Estimates, from a fitted model

For each compound: ML-estimated Debye temperature [kelvin]; ML-estimated volume per atom [Å³ per atom]; ML-estimated bulk modulus [GPa]; ML-estimated melting point T_m [kelvin]
GePd2 | 255 14.68 160 1400
Co2GaDy | 309 16.14 110 1500
LiN5.3C0.7 [P6/mmm] | 353 11.65 20 480
B0.92Pt0.08 | 896 7.48 230 1900
BiAsIr | 290 20.5 140 1400
Ag3Ca2SbS6 | 226 22.3 47 1100
Pd2TlSc | 219 17.52 120 1600
CaCrFeAs2 | 265 18.39 62 1400
DyP5Co | 506 16.25 120 1500
Lu0.37Sc0.63MnSi | 413 16.52 110 1700
Rb4Si2Ag7 | 154 28.5 29 870
Sr3WCoO6 | 372 13.61 120 1800
Zn5Te4O [#156] | 229 24.2 59 1300
ZrSiPd2 | 245 15.72 150 1700
SeF4 (selenium tetrafluoride) | 184 15.68 11 250
Pd4BaGe12 | 240 19.03 90 1000